Estimated by a model fitted to DFT

| Crystal | Symmetry | System | Method | Remark | Result |
|---|---|---|---|---|---|
| hafnium silicate | I4₁/amd | zirconium substituting for silicon complexed with iron substituting for silicon | ML-predicted HSE06 hybrid DFT | - | pair binding energy (Fe_Si (q = 0) + Zr_Si (q = 0) -> (Fe_Si-Zr_Si) (q = 0), > 0 is attractive) 0.27 eV |
| 3C-silicon carbide | - | interstitial lithium complexed with selenium substituting for carbon | ML-HSE06 hybrid DFT | - | pair binding energy (EF at the VBM, > 0 is attractive) -0.87 eV |
| monoclinic hafnium oxide | P2₁/c | tellurium substituting for oxygen complexed with fluorine substituting for oxygen | ML-HSE06 hybrid DFT | - | pair binding energy (F_O (q = +1) + Te_O (q = -2) -> (F_O-Te_O) (q = -1), > 0 is attractive) 1.4 eV |
| beta-gallium oxide | C2/m | tungsten substituting for gallium complexed with iron substituting for gallium | ML-HSE06 hybrid DFT | - | pair binding energy (Fe_Ga (q = 0) + W_Ga (q = +1) -> (Fe_Ga-W_Ga) (q = +1), > 0 is attractive) -0.01 eV |
| bixbyite indium oxide | Ia-3 | sulfur substituting for oxygen complexed with fluorine substituting for oxygen | estimated HSE06 hybrid DFT | shallow levels aren't counted | (3+/5+) defect level above the top of the valence band 0.53 eV |
| rutile tin dioxide | P4₂/mnm | hafnium substituting for tin complexed with aluminum substituting for tin | ML-predicted HSE06 hybrid DFT | - | pair binding energy (Al_Sn (q = 0) + Hf_Sn (q = 0) -> (Al_Sn-Hf_Sn) (q = 0), > 0 is attractive) 0.19 eV |
| diamond cubic silicon | - | interstitial lithium complexed with interstitial iron | ML-HSE06 hybrid DFT | - | pair binding energy (neutral pair from neutral constituents, > 0 is attractive) 0.17 eV |
| zinc-blende boron nitride | F-43m | migration of the calcium interstitial, q=+2 | ML-HSE06 hybrid DFT | - | migration barrier 1.8 eV |
| fluorite ceria | - | cerium divacancy | ML-HSE06 hybrid DFT | - | pair binding energy (Vac_Ce (q = -2) + Vac_Ce (q = -2) -> (Vac_Ce-Vac_Ce) (q = -4), > 0 is attractive) 0.88 eV |
| wurtzite aluminum nitride | - | interstitial carbon complexed with indium substituting for aluminum | ML-predicted HSE06 hybrid DFT | - | pair binding energy (neutral pair from neutral constituents, > 0 is attractive) 0.11 eV |
| zinc-blende ZnSe | F-43m | migration of the gold interstitial, q=-1 | surrogate r2SCAN meta-GGA | - | migration barrier 0.73 eV |
| hexagonal lanthanum oxide | P-3m1 | titanium substituting for lanthanum complexed with copper substituting for lanthanum | estimated HSE06 hybrid DFT | - | pair binding energy (Cu_La (q = -4) + Ti_La (q = -1) -> (Cu_La-Ti_La) (q = -5), > 0 is attractive) 0.03 eV |